C7H4SBr2 (P2_1) was studied in ML-r2SCAN+rVV10, where its m_e* equals 4 mₑ. orthorhombic ZnAs (100)/monoclinic LiTa3O8 (010) was studied in ML-r2SCAN+rVV10 (remark: this method failed a lab check), where its work of separation W_sep equals 0.6 J m⁻². Within ML-hybrid DFT (HSE06), Y2Pd2O5 (P42/m) is found to have an estimated energy gap of 2.9 eV. A (001)-oriented surface of Y4AuCo5 (P4/mmm) was studied in ML-DFT (r2SCAN), where its work function Φ equals 4.1 eV.